# Learned estimates of DFT results for real and hypothetical materials

At the ML-DFT (r2SCAN) level, Al3MgCa2 [R-3m] shows a R(650 nm) of 64.8 %.
At the ML-DFT (r2SCAN) level, Zr4IrCu2Al [R-3m] shows a R(650 nm) of 55.9 %.
At the ML-DFT (r2SCAN) level, ZnCu2Pt6 [C2/m] shows a R(650 nm) of 71.0 %.
At the ML-DFT (r2SCAN) level, La4Ti2Zn3P8Ir3 [P-3m1] shows a R(650 nm) of 43.4 %.